Surrogate-model predictions

When a trigonal discandium carbide (0001)/rhombohedral strontium orthovanadate (0001) stack is calculated with ML-predicted r2SCAN+rVV10 (remark: this method failed a lab check: work of separation), the work of separation (WoS) is 1.21 J/m^2. When a tetragonal CoPt (100)/cubic calcium fluoride (110) stack is calculated with ML-predicted r2SCAN+rVV10 (remark: this method failed a lab check: work of separation), the work of separation (WoS) is 1.41 J/m^2.